tetragonal BaSiN in P4/nmm, no. 129 was studied in ML-r²SCAN, where its theoretical density equals 4.6 g/cc.

Within ML-r²SCAN, monoclinic ClF3 (chlorine trifluoride) in P21/c, no. 14 is found to have a theoretical density of 2.5 g/cc.

Within ML-r²SCAN+rVV10, C12H12F6Fr4Si in P-1 is found to have a theoretical density of 3.8 g/cc.

monoclinic Be2GeAs6 in C2/m, no. 12 was studied in ML-r²SCAN, where its theoretical density equals 4.8 g/cc.

Within ML-r²SCAN, triclinic Ba2Zr2NpV2O12 in P-1, no. 2 is found to have a theoretical density of 6.2 g/cc.

tetragonal Cr2IrNi9 in P4/mmm, no. 123 was studied in ML-r²SCAN, where its theoretical density equals 10 g/cc.

monoclinic Ca3HfV12O32 in C2/m, no. 12 was studied in ML-HSE, where its theoretical density equals 3.8 g/cc.

tetragonal KBa3Ti2Ta2O12 in P4/mmm, no. 123 was studied in ML-r²SCAN, where its theoretical density equals 7.0 g/cc.

Within ML-r²SCAN, monoclinic Sr3Mg3Te4O2 in P21, no. 4 is found to have a theoretical density of 4.4 g/cc.

triclinic SrSi2SnP4 in P-1, no. 2 was studied in ML-HSE06+D3, where its theoretical density equals 3.6 g/cc.

Within ML-r²SCAN, triclinic Ti2P4TeSe11 in P1, no. 1 is found to have a theoretical density of 4.1 g/cc.

Within ML-HSEsol, monoclinic Cs4La3AlP8S28 in C2, no. 5 is found to have a theoretical density of 2.9 g/cc.